However they are worded, all statements below give machine-learned estimates of the named method's results, not calculations or measurements. Some random noise has been added.

Note on the Al(111)/TaN(11-20) (ε-TaN type) stack with 4.6e14 P atoms per square centimetre between the layers (remark: this method has passed no lab check, and failed one on pairs that react): relaxed adhesion energy (work per area to split the interface, minimized over which surface keeps the impurity) with surrogate r2SCAN+rVV10 is about 1.3 J m⁻².
Result for In(101)/C40-structured NbSi2(0001) with 10.1 atoms/nm² of O between film and substrate (remark: this method has passed no lab check, and failed one on pairs that react), surrogate r2SCAN+rVV10 level, work of separation: 0.8 J m⁻².
For an interface holding O at a coverage of 0.57 ML between Cd(0001) and V-terminated aluminium diboride-structured VB2(0001) (remark: not checked against measurements), the surrogate r2SCAN meta-GGA interfacial work of separation is 0.8 J m⁻².
Method: surrogate r2SCAN meta-GGA; property: relaxed separation work; structure: an overlayer of RuAl(110) on rhombohedral MoB2-structured MoB2(10-14) with O at a coverage of 0.25 ML at the buried interface (remark: not checked against measurements); value: 2.3 J m⁻².
Within surrogate r2SCAN meta-GGA, the separation energy per unit area (after relaxation, impurity kept on the side that minimizes the energy) for Sn(100) in contact with CuAl2-structured Ni2B(101) across an interface containing 0.38 ML of S (remark: not checked against measurements) comes to 0.6 J m⁻².
As for Ir(111) on rutile-structured RuO2(110) with a sheet density of 8.9e14 B atoms per cm² trapped beneath the film (remark: this method has passed no lab check, and failed one on pairs that react), the work of separation (relaxed separated slabs minus the joined interface, per unit area, with the impurity on its preferred side) with surrogate r2SCAN+rVV10 comes out at 3.70 J m⁻².
With the surrogate r2SCAN meta-GGA functional, the relaxed work of separation (cost per unit area of detaching the film, with the impurity on the more favourable face) for Ta(110) on Al2O3(11-20) (corundum type) with B impurities at 5.6e14 cm⁻² where the two meet (remark: not checked against measurements) works out to 1.59 J m⁻².
For the work of separation (relaxed separated slabs minus the joined interface, per unit area, with the impurity on its preferred side) of the Cr(110)-on-Ta-terminated TaN(0001) (tungsten carbide type) interface carrying B at a dose of 4.0e14 cm^-2 (remark: this method has passed no lab check, and failed one on pairs that react), surrogate r2SCAN+rVV10 yields 5.1 J m⁻².
The surrogate r2SCAN+rVV10 result for the work of separation of the Pd(001)/C-terminated tungsten carbide-structured WC(0001) junction incorporating 3.4 atoms of O per square nanometre (remark: this method has passed no lab check, and failed one on pairs that react) is about 2.8 J m⁻².
If you need the film-substrate work of separation (including relaxation, with the impurity remaining on the surface where it is more stable) for a layer of Cu(111) on a substrate of zircon-structured HfSiO4(101) with 8.0e14 Cl atoms per square centimetre sandwiched between them (remark: this method failed a lab check: a work of adhesion's change between two substrates), surrogate r2SCAN+rVV10 gives 0.61 J m⁻².
Surrogate r2SCAN meta-GGA puts the relaxed work of separation (impurity left on the energetically preferred surface) for In(101)/rock salt-structured ZrC(001) with 0.58 ML of F between film and substrate (remark: not checked against measurements) at 1.4 J m⁻².
Estimated work of separation for anti-rutile-structured Ti2N(101) coated with Ag(111), with 3.5e14 atoms/cm² of H at the boundary (remark: this method has passed no lab check, and failed one on pairs that react) (surrogate r2SCAN+rVV10): 1.91 J m⁻².
